Zn3Ga3Co4Cu4SnGe [No. 12] by ML-r²SCAN -> formation enthalpy -0.03 eV per atom
Mn2AsAu3S6 [No. 194] by ML-r²SCAN+rVV10 -> formation enthalpy -0.37 eV per atom
CsIn7S9 [No. 59] by ML-r²SCAN+rVV10 -> formation enthalpy -0.84 eV per atom
Sr8Si6Sb2O23 [P2] by ML-r²SCAN -> formation enthalpy -3.02 eV per atom